Machine-learning estimates, not calculations

{"formula": "4H-SiC", "sg": "P63mc", "case": "vanadium (V, which isn't a vacancy) on Si's site next to vanadium (V, which isn't a vacancy) on Si's site", "xc": "surrogate HSE06", "remark": "shallow levels aren't counted", "acceptor ionization energy (0/-) [eV]": 2.03}
{"formula": "β-Si3N4", "case": "S-on-N substitution and an empty Si lattice site on neighbouring sites", "xc": "surrogate HSE06", "remark": "shallow levels aren't counted", "thermodynamic charge transition level (-1/-2) from the valence band [eV]": 2.87}